- monoclinic Sn6SbAs2Te3 (C2/m): ML-r2SCAN+rVV10 plasma frequency 5.26 eV
- tetragonal Ti6AlCuAg4 (I4/mmm): ML-r²SCAN plasma frequency 3.43 eV
- orthorhombic Cu8Sn2As (Immm): ML-r²SCAN plasma frequency 5.63 eV
- trigonal Mn9RuSn2 (P-3m1): ML-r²SCAN plasma frequency 2.72 eV